{"formula": "ScIrCl6", "sg": "C2, monoclinic", "xc": "ML-r2SCAN+rVV10", "effective mass of holes [m_0]": 2.68}
{"formula": "Ba2LuNbO6", "sg": "Fm-3m, cubic", "case": "interchange of one Nb atom and one Lu atom, charge: 0", "xc": "ML-r²SCAN", "energy required to interchange two atoms on nearby lattice sites [eV]": 1.59}